Please note that all values here are machine-learned estimates of the indicated method's results, not actual calculations or measurements. Some random noise has been added.

The value we adopt for the surrogate HSE06 neutral-pair binding energy of the nearest-neighbour pair of Ni at a site normally held by Hf and the Mg_Hf substitutional defect in hafnon, HfSiO4 is about 0.6 eV.
The surrogate HSE06 value of the neutral-pair binding energy (positive when the pair is more stable than its separate neutral parts) for a single Co interstitial paired with As occupying one Zn site at nearest-neighbour distance in ZnSe is 1.9 eV.
Result for a pair of adjacent defects in bixbyite In2O3 comprising one Ru atom in place of a host In atom and the C interstitial (remark: all defects neutral), surrogate HSE06 level, pair binding energy: about 1.5 eV.
We report the surrogate HSE06 pair binding energy (energy of the isolated neutral defects minus that of the neutral pair) for the first-neighbour pair formed by Li at an interstitial site and substitutional Sb on the Mg site in MgO (Fm-3m) as 1.0 eV.
In this work, the neutral complex binding energy for an interstitial Ag atom in the first coordination shell of interstitial Na in zinc-blende GaP at the surrogate HSE06 level is 0.9 eV.
For the 1NN complex of an extra Fe atom between lattice sites with substitutional Bi on the N site in BN (P63/mmc), the association energy (energy released on pairing, with all species neutral) expected from surrogate HSE06 is 1.2 eV.
In surrogate HSE06, the neutral-pair binding energy associated with the Zr interstitial and the W-on-Cu substitution on neighbouring sites in Cu2O is 1.40 eV.
Modelling Bi substituting for P next to the Ta_i defect in GaP with surrogate HSE06, one finds that the defect-pair binding energy (all species neutral, positive for attraction) is 0.4 eV.
